Surrogate-model predictions

Within ML-DFT-HSE06, B on Ge's site next to interstitial Be in zinc-blende SiGe (space group F-43m) (an ordered alloy) is found to have a binding energy E_b ((B_Ge–Be_i)^+1 from B_Ge^-1 + Be_i^+2, energy cost of separating the pair) of 0.87 eV.
Within ML-estimated DFT-HSE06, Li on Be's site next to P on O's site in wurtzite BeO (space group P63mc) (remark: shallow levels aren't counted) is found to have a (+3/+2) CTL above the VBM of 1.07 eV.
Zirconium substituting for silicon paired with a potassium interstitial in β-trisilicon tetranitride (space group P63/m, hexagonal) was studied in ML-DFT-HSE06 (remark: shallow levels aren't counted), where its (0/-1) CTL below the CBM equals 1.59 eV.
Within ML-DFT-HSE06, a vacancy on the carbon sublattice paired with a fluorine interstitial in 4H-carborundum is found to have a binding energy E_b (neutral pair from neutral constituents, energy cost of separating the pair) of 4.31 eV.
Calcium substituting for germanium paired with a sodium interstitial in quartz-type germanium(IV) oxide was studied in ML-predicted DFT-HSE06 (remark: shallow levels aren't counted), where its (+1/0) CTL above the VBM equals 1.66 eV.
Within ML-DFT-HSE06, selenium substituting for nitrogen paired with a beryllium interstitial in hexagonal gallium mononitride is found to have a binding energy E_b ((Se_N–Be_i)^+1 from Se_N^+1 + Be_i^+2 + 2 e⁻, energy cost of separating the pair) of -0.3 eV.
Tin substituting for indium paired with zirconium substituting for gallium in CuAu-I ordered In0.5Ga0.5As (space group P-4m2, tetragonal) (ordered mixed crystal) was studied in estimated DFT-HSE06, where its binding energy E_b ((Sn_In–Zr_Ga)^+2 from Sn_In^+1 + Zr_Ga^+1, energy cost of separating the pair) equals -0.25 eV.
Vacancy-assisted diffusion of substitutional nitrogen on oxygen sites in rhombohedral lithium metatantalate (space group R3c, rhombohedral) (+3 charge state) was studied in surrogate DFT-HSE06, where its migration barrier equals 1.79 eV.
Within ML-DFT-HSE06, calcium substituting for gallium paired with tellurium substituting for oxygen in β-gallium sesquioxide (remark: shallow levels aren't counted) is found to have a (+3/+1) CTL above the VBM of 1.34 eV.
Within ML-estimated DFT-r2SCAN, vacancy-assisted diffusion of substitutional tantalum on scandium sites in bixbyite scandium sesquioxide (space group Ia-3, cubic) (-1 charge state) is found to have a migration barrier of 3.13 eV.
Within ML-predicted DFT-HSE06, scandium substituting for gallium paired with tellurium substituting for arsenic in cubic gallium monoarsenide is found to have a binding energy E_b (n-type limit, E_F = E_c, energy cost of separating the pair) of 0.09 eV.
Within estimated DFT-HSE06, interstitial F next to interstitial Na in alpha-quartz SiO2 (space group P3221) (remark: shallow levels aren't counted) is found to have a (+1/0) CTL below the CBM of 6.89 eV.